Estimates for ideal, clean interfaces

Compound  Method  Remark  Result
Y5Ge3(10-10) [P6_3/mcm] grown on WSe2(0001) [P6_3/mmc]  estimated r²SCAN+rVV10  this method failed a lab check: work of separation  work per unit area to separate the interface into two free surfaces 1.16 J/m^2
MoO2(10-1) [P2_1/c] grown on YMg(110) [Pm-3m]  estimated r²SCAN+rVV10  -  work per unit area to separate the interface into two free surfaces 3.01 J/m^2
P-6m2 WN(10-10) on Pm-3m NbIr3(111)  estimated r²SCAN+rVV10  -  work per unit area to separate the interface into two free surfaces 2.39 J/m^2
Pt(100) [Fm-3m] grown on NbRh3(110) [Pm-3m]  estimated r²SCAN+rVV10  -  work per unit area to separate the interface into two free surfaces 5.62 J/m^2
Rh(111)/trigonal boria-structured B2O3(01−11) stack  estimated r²SCAN+rVV10  this method failed a lab check: a work of adhesion's change between two substrates  reversible work per unit area to separate the interface into two free surfaces 0.48 J/m^2
Mo2B(001) [I4/mcm] grown on YPt3(110) [Pm-3m]  estimated r²SCAN+rVV10  -  work per unit area to separate the interface into two free surfaces 4.99 J/m^2
VRh3(110) [Pm-3m] grown on AlP(110) [F-43m]  estimated r²SCAN+rVV10  this method failed a lab check: work of separation  work per unit area to separate the interface into two free surfaces 3.65 J/m^2
Fm-3m TaN(100) on I-42m Cu2CdSnS4(001)  estimated r²SCAN+rVV10  this method failed a lab check: work of separation  work per unit area to separate the interface into two free surfaces 1.09 J/m^2